Compound & Space group & Method & Remark & Result \\
\hline
amorphous Hf-Al-La-O (cation ratio Hf:Al:La = 68:29:3) & - & ML-r2SCAN+rVV10 & a learned potential made the glass & Young's modulus of elasticity 150 GPa \\
Sr$_{5}$TaZn$_{7}$RhO$_{16}$ & P3m1 & ML-r²SCAN & - & electron effective mass m* 0.5 m0 \\
SrMg$_{5}$Bi$_{4}$ & P-3m1 & ML-r2SCAN+rVV10 & - & shear modulus G 20 GPa \\
RbGa2VO6 & C2/c & ML-r²SCAN & - & formation energy -2.3 eV/atom \\
GdNbO$_{4}$(110) [C2/c] covered by GaAs(110) [F-43m] & - & ML-r2SCAN+rVV10 & this method failed a lab check & work of interfacial separation 0.6 J/m2 \\
C10H24ClN2NaO5 & C2 & ML-r2SCAN and r2SCAN+rVV10 & - & total (electronic + ionic) dielectric constant 4.1 \\
IrIn$_{6}$Bi$_{2}$ & Amm2 & ML-HSE & - & estimated E$_{gap}$ 0.0 eV \\
NaNbO$_{3}$–CaZr$_{0.5}$Ge$_{0.5}$O$_{3}$ heterointerface (substrate: AgTaO$_{3}$(001)) & - & an ML model of a dielectric-dependent hybrid+SOC & this method failed a lab check & CBM of CaZr$_{0.5}$Ge$_{0.5}$O$_{3}$ relative to NaNbO$_{3}$ 2.7 eV \\
Nd$_{8}$YCr$_{7}$O$_{24}$(02-3) & P-1 & ML-r²SCAN & 4f levels left out & ionisation energy 4.8 eV \\
MgIn$_{2}$O$_{2}$ & P6$_{3}$/mmc & ML-r²SCAN & - & formation energy -1.6 eV/atom \\
P42/mnm SnO2(110) on I-42m Cu2CdGeTe4(001) & - & ML-r2SCAN+rVV10 with HSE06 band edges & - & VBM of SnO$_{2}$ relative to Cu$_{2}$CdGeTe$_{4}$ -3.1 eV \\
Mg$_{5}$InGa & P4/mmm & ML-HSE & - & estimated E$_{gap}$ 0.0 eV \\